Neural-network predictions for known or invented materials (not calculations):

Mn₂CuNiTe₂S₂ in P31m; ML-DFT-r2SCAN; maximum atomic magnetic moment μ_max: 4.1 μB
V₂SiO₆ in Pnma; ML-r²SCAN+U; maximum atomic magnetic moment μ_max: 0.76 μB
Mg₅MnSiO₈ in Immm; ML-DFT-HSE06; maximum atomic magnetic moment μ_max: 4.2 μB
Mg5Eu2O8 in Cmmm; ML-DFT-HSE06; maximum atomic magnetic moment μ_max: 6.1 μB
cobalt diselenide in Pa-3; ML-DFT-r2SCAN; maximum atomic magnetic moment μ_max: 1.22 μB
CsV₂ClO₇ in P31c; ML-DFT-r2SCAN; maximum atomic magnetic moment μ_max: 0.54 μB
Cu₂CaO₄ in Fd-3m; ML-DFT-r2SCAN; maximum atomic magnetic moment μ_max: 0.97 μB
BaCo₂ZnB₄ in Cmmm; ML-DFT-r2SCAN; maximum atomic magnetic moment μ_max: 1.05 μB
Ba₂RuPdO₆ in Fm-3m; ML-DFT-r2SCAN; maximum atomic magnetic moment μ_max: 1.27 μB
MnRuAl2 in I4/mmm; ML-DFT-PBEsol; maximum atomic magnetic moment μ_max: 2.51 μB
CaMnO₂ in Pnma; ML-r²SCAN+U; maximum atomic magnetic moment μ_max: 4.1 μB
MnGa₂Ni₇Pt₄ in R3; ML-DFT-r2SCAN; maximum atomic magnetic moment μ_max: 3.83 μB